Estimates, from a fitted model

ML-estimated band gap [electron volts]
KTa₂I₃O₁₃, 3.85
CsSi₀.₇₄W₁.₂₆O₆, 3.69
BaLa₂CaO₅, 4.85
TaI₂, 1.77
Y₂Zr₂Mo₇O₂₈ (C2/c), 3.31
NaPSe₂, 2.07
ReCl₃.₈₈Br₀.₁₂, 1.40
Tm(AlS₂)₃, 3.04
In₀.₀₈Ga₀.₉₂Sb₀.₉₂₁As₀.₀₇₉, 0.63
Cu₂MoSe₄, 1.34
CsLa₀.₀₅Y₀.₉₅Se₂, 3.10
Na₃Gd₃RuS₈, 1.35
Cd₃NiBr₈, 3.32
KAg₃O₂, 1.75
HfZr₂S₆ (P-31m), 1.73
Cu₂ZnSn₀.₄Si₀.₆S₄, 2.17
Sc₀.₄₂Ga₀.₅₈N, 3.63
SbAg₃O₃, 2.29
C₀.₉₇Ga₀.₀₃ (Fd-3m), 3.67
Si₀.₉₂C₀.₀₈, 0.93
Li₄Al₄Si₁₉, 0.79
MgPb₀.₀₁Ti₁.₉₉O₅, 3.30
K₂NaP₀.₃I₀.₇O₄, 4.09
Ag₆PSe₅Br, 1.51
Cs2ZnGeS4 (Pmn21), 3.55
Zn0.8Mg1.2Si, 0.73
Li3CaTi2TaO9, 3.72
Ge₀.₅Te₀.₂Pb₀.₈Se₀.₅, 0.53
Na0.25Ag1.75F, 1.66
Ga0.94P0.06S2NCl4, 3.26
Li₀.₈Co₀.₂B₃, 1.55
As0.2P0.8, 0.28